Calculated results with some random noise added

approximate HSE06 predicts that As at a site normally held by Si and substitutional Pt on the Si site side by side in diamond cubic Si has a position of the 0/-1 level above the VBM of 1.64 eV.
approximate HSE06 predicts that substitutional W on the In sublattice next to a missing Ga atom in InGaZnO4 (space group P2/m) (an ordered alloy) (remark: W_In–v_Ga(0) can rearrange into a lower defect; W_In–v_Ga can rearrange into a lower defect) has a transition level above valence band (+1/0) of 0.56 eV.
approximate HSE06 gives S on O's site next to interstitial Cu in quartz (SiO2) (space group P3221) a neutral binding energy of 0.78 eV.
approximate r2SCAN predicts that N_C + V_C complex in the -1 charge state in C (space group Fd-3m) (diamond-cubic, unpaired electrons: 2) (remark: If the spin changes on the way, to 0 unpaired electrons, the barrier in r2SCAN could be as low as 5.76 eV; If the spin changes on the way, to 0 unpaired electrons, the barrier in HSE06 could be as low as 6.05 eV, or lower if opposite spins part) has a migration barrier (in all three dimensions) of 7.04 eV.
approximate HSE06 predicts that In migration by the interstitial mechanism in GeO2 (space group P3121) (α-quartz, charge +1) (remark: The lowest form's or the saddle's largest moves, in the smaller cell and then in HSE06, add up to over 0.8 Å, so HSE06's value is less sure) has an activation energy for migration (along [0 0 1]) of 0.51 eV.
approximate HSE06 gives the Zn_Ga-V_P pair in zinc-blende GaP (space group F-43m) (remark: v_P can rearrange into a lower defect) a binding energy (positive if they attract) (Zn_Ga(-1) + v_P(+3) → Zn_Ga–v_P(+2)) of 1.93 eV.
approximate HSE06 predicts that the N-on-P substitution adjacent to the Si_In substitutional defect in cubic InP (space group F-43m) has a binding energy when E_F lies at mid-gap of -0.83 eV.
approximate HSE06 gives the V_O-V_Zr complex in Hf0.5Zr0.5O2 in hafnia's polar orthorhombic form, with Hf and Zr in alternate (001) planes a transition level above valence band (-3/-4) of 5.05 eV.
approximate HSE06 gives Hf in place of one La atom paired with N at an O site in hexagonal La2O3 (space group P-3m1) (remark: Hf_La–N_O(+5) may not be converged) a E_C − ε(+5/+3) of 3.23 eV.
approximate r2SCAN gives Ti-site Ta with an adjacent Ti vacancy, q = -3 in TiO2 (space group I41/amd) (anatase) (remark: The r2SCAN search in 96 sites also met a path whose top is at only about 2.3 eV) a migration barrier (along [1 0 0]) of 3.04 eV.
approximate HSE06 predicts that one Al atom in place of a host Ga atom immediately neighbouring the Ca_Ga substitutional defect in wurtzite GaN (space group P63mc) has a stabilization energy of the pair in Al_Ga(0) + Ca_Ga(+1) → Al_Ga–Ca_Ga(+1) of 0.24 eV.
approximate HSE06 gives the C_N-V_O complex in sinoite (Si2N2O) (remark: at or just beyond a band edge in HSE06) an energy of the -2/-3 transition above the valence band top of 6.19 eV.